crystal & symmetry & system & theory & tunnelling percent of conductivity \\
\hline
Hg6Ge2O7 & C2/m & at 300 K & ML-r²SCAN & 15.9 \\
Ba3Ra2O5 & Pnma & at 300 K & ML-r2SCAN+rVV10 & 36.0 \\
SrCa2Ga6O12 & Pnma & at 300 K & ML-r²SCAN & 39.2 \\
SrHCl & P4/nmm & at 300 K & ML-r2SCAN+rVV10 & 2.6 \\
BiCdClS$_2$ & No. 62 & at a temperature of 300 K & ML-r²SCAN & 21.5 \\
Cs$_2$HgSn & No. 63 & at a temperature of 300 K & ML-r2SCAN+rVV10 & 14.3 \\
AgAlSSe & No. 24 & at a temperature of 300 K & ML-r2SCAN+rVV10 & 24.0 \\
HgHo$_2$O$_4$ & No. 12 & at a temperature of 300 K & ML-r²SCAN & 5.6 \\